Estimates, from a fitted model

Each compound, then its ML-estimated volume per atom [Å^3]
Cs2LiYGeF10, 16.55
CrAgSeS (P2_1/c, monoclinic), 19.31
CdInSiSbP2, 24.8
Ba9Cu3O22Pt3Zr2, 14.79
Zn2N2O7, 11.78
Ca2Pb0.9Cu0.1O4, 13.69
Pb3Zr2, 24.1
C2/c TlHC3Se2O4F6, 15.29
Ba4Co3O7(BO3), 14.39
Al2AgI5O, 35.4
Yb6MnSi6TeS21, 22.8
Yb2CdS2, 23.8
EuY2BrO4, 16.56
RbNdH2S2O9 (P3_121, trigonal), 13.46
Na2Al8O13, 11.78
K2Zr7O18, 12.93